Estimates, from a fitted model

Table. ML-estimated Debye temperature θ_D [kelvin].
Cr3 Mn1 N1 508
C10 Hf1 718
HAu2Br6Cl 106
Nb3GaBN 503
FeF8Ti4Br2O2 301
Ag3 Co1 O12 Ru4 [Im-3, cubic] 347
Cd2 Sn1 [Fm-3m, cubic] 173
LuTlAu4 152
NiIrSb 268
Fe2 Ga6 Hf3 [Pnma, orthorhombic] 309
Mo0.81Fe0.19 422
Mo3Ge6.47Ga0.53 484
Ag1 Hg1 In1 Te5 Zn2 170
Ge1 Nb1 Se1 337
Pr0.7Sc0.3MnSi 356
La1 O1 P1 S2 270